# Properties predicted by machine learning for possibly hypothetical materials

crystal & space group & functional & bulk resistivity × electron mean free path [×10⁻¹⁶ Ω m²] \\
\hline
Rb$_{2}$N & R$\bar{3}$m & ML-r2SCAN & 42.5 \\
La5Mg18Ge13 & P-62m & ML-r2SCAN & 125 \\
Mg$_{3}$HfPd$_{2}$Sb$_{3}$ & P$\bar{6}$2m & ML-r2SCAN & 31.1 \\
Nb$_{7}$Ge & F4$_{1}$32 & ML-r2SCAN & 16.1 \\
Sn$_{4}$FeSe$_{3}$ & Cmmm & ML-r²SCAN+rVV10 & 59.3 \\
La5GeRhN2 & Cm & ML-r²SCAN+rVV10 & 57.9 \\
SrY$_{4}$AlZnPt$_{3}$ & P6$_{3}$/mmc & ML-r2SCAN & 22.5 \\
Sr$_{24}$LiAg$_{11}$As$_{3}$Au$_{10}$ & P4mm & ML-r2SCAN & 35.7 \\